Surrogate-model predictions

Crystal; Theory; Remark; Work of separation W_sep [J/m2]
actinium (100) deposited on ThNi2 (10-11); surrogate r2SCAN+rVV10; -; 2.13
copper dialuminide (110) deposited on potassium telluride (111); surrogate r2SCAN+rVV10; this method failed a lab check: work of separation; 0.4